Surrogate-model predictions

compound  case  method  E_bind (positive means attraction) for Fermi energy at the conduction band edge [eV]
cubic CdTe  Cu substituting for Cd adjacent to Nb substituting for Cd  surrogate HSE06  0.15